Rough figures, taken from calculations and perturbed at random.

At the approximate HSE06 hybrid DFT level, the Eb (positive means attraction) for Fermi level at the valence band maximum for Cl on the S site complexed with H in an interstitial position in zinc-blende ZnS (F-43m) (remark: Cl_S–H_i(+2) is lower with its parts further apart) is about -0.55 eV.
In this work, the solute energy within In0.25Ga0.75As referenced to that within GaAs for Sc substituting for Ga or In at the In0.25Ga0.75As/GaAs(001) interface (impurity sheet density 1.56×10¹⁴ cm⁻²) at the approximate r2SCAN meta-GGA level is -0.29 eV.
The approximate HSE06 + SOC data give the conduction band step from Al0.375Ga0.625As to AlAs0.75P0.25 for the Al0.375Ga0.625As/AlAs0.75P0.25 interface, pseudomorphic on Al0.375Ga0.625As(001) as about -0.23 eV.
The ΦBn for a NbSi2 contact to AlAs(001) (remark: this method failed a lab check: a barrier's change between two contacts on one III–V crystal; this method failed a lab check: a barrier's change between two nitrides or other such compounds on Si or Ge), according to approximate r²SCAN with HSE06 band edges, is about 0.8 eV.
For F on O's site next to Ti on Al's site in alpha-Al2O3 (R-3c), the approximate HSE06 hybrid DFT Eb (positive means attraction) for neutral pair from neutral constituents is 3.11 eV.
In the case of Zn on In's site next to a vacancy of In in bixbyite In2O3 (Ia-3) (remark: the host may rearrange around Zn_In–v_In(+1); the host may rearrange around Zn_In–v_In(0)), the (+/0) CTL above the VBM from approximate r2SCAN meta-GGA is 0.35 eV.
Here the Eb (positive means attraction) for neutral pair from neutral constituents for C on the O site complexed with Zr on the Hf site in ferroelectric orthorhombic hafnium dioxide is given by approximate HSE06 hybrid DFT as -0.48 eV.
In this work, the metastable (2+/+) CTL above the VBM for interstitial H next to interstitial H in HfO2 (Pca21) at the approximate r2SCAN meta-GGA level is 4.1 eV.
In approximate r2SCAN meta-GGA, the unrelaxed interfacial separation energy per unit area associated with Ca3Sr on a-Al2O3 (remark: a learned potential made the glass) is 3.08 J m-2.
